A fitted model's guesses for possibly hypothetical materials:

Sr6Bi3Sb (P21/c) by ML-HSE06 => predicted band gap 0.87 eV
orthorhombic Li2BeCl4 (Pnma) by ML-HSE06 => predicted band gap 7.72 eV
AgZn2AlTe4 (I-42m) by ML-HSE06 => predicted band gap 2.10 eV
monoclinic N4H7Cl3O (P2_1/c) by ML-HSE06 => predicted band gap 5.10 eV
BaYNiFeO5 (P4mm) by ML-GW (G0W0 from HSE06) => predicted band gap 3.04 eV
tetragonal CuNi5Se8 (P-4m2) by ML-HSE06 => predicted band gap 0.00 eV
orthorhombic In3AuN4 (Cmc2_1) by ML-HSE06 => predicted band gap 0.40 eV
Al4GeSe2 (P1) by ML-GW (G0W0 from HSE06) => predicted band gap 1.48 eV
triclinic CuSn12Si16P3 (P1) by ML-G0W0 with spin-orbit coupling => predicted band gap 0.51 eV
monoclinic NbSBr3 (C2/c) by ML-HSE06 => predicted band gap 2.18 eV
monoclinic CrBr2F4 (C2/m) by ML-HSE06 => predicted band gap 0.00 eV
SrPSeN7 (P21) by ML-HSE06 => predicted band gap 3.99 eV
Sc2MnN4 (Pnma) by ML-HSE06 => predicted band gap 0.33 eV
orthorhombic Cs2PbCl4 (Pnma) by ML-DD-r2SCANH with spin-orbit coupling => predicted band gap 5.89 eV
orthorhombic Ca3Ga3Sb6Au (Pmmn) by ML-HSE06 => predicted band gap 0.00 eV
Mg2CrSe3Te (Cm) by ML-HSE06 => predicted band gap 0.00 eV
monoclinic C3H18N9O8Ta (Pc) by ML-HSE06 => predicted band gap 5.38 eV
triclinic ZnBi7Ti6O24 (P1) by ML-HSE06 => predicted band gap 0.87 eV
triclinic SbSe6IF6 (P-1) by ML-HSE06 => predicted band gap 2.09 eV
Y2MoRu3 (R-3m) by ML-HSE06 => predicted band gap 0.00 eV
trigonal CsCaLaCl6 (P-31c) by ML-HSE06 => predicted band gap 6.76 eV
cubic CoPaTe (P2_13) by ML-HSE06 => predicted band gap 1.01 eV
triclinic Na6Bi2PO10 (P1) by ML-DD-RSH-CAM with spin-orbit coupling => predicted band gap 3.20 eV
monoclinic La8Ga6Te3As3N9 (P2_1/c) by ML-HSE06 => predicted band gap 1.58 eV
trigonal Ba5Ta4O15 (P-3m1) by ML-GW (G0W0 from r2SCAN) => predicted band gap 5.05 eV
monoclinic Y2SnF8 (C2/m) by ML-HSE06 => predicted band gap 5.56 eV
cubic Na2Pb2O3 (I2_13) by ML-G0W0 with spin-orbit coupling => predicted band gap 2.36 eV
monoclinic Ba2SrC6O9 (P2) by ML-GW (G0W0 from r2SCAN) => predicted band gap 6.38 eV
triclinic Cs2Bi2P2H4O11 (P-1) by ML-HSE06 => predicted band gap 5.36 eV
monoclinic Cs2CdSnSeS3 (Cm) by ML-DD-RSH-CAM with spin-orbit coupling => predicted band gap 3.95 eV
orthorhombic CaZn2Te2S (Imm2) by ML-HSE06 => predicted band gap 2.64 eV
monoclinic C10H8Ag3ClN2O4S2 (C2/c) by ML-HSE06 => predicted band gap 3.16 eV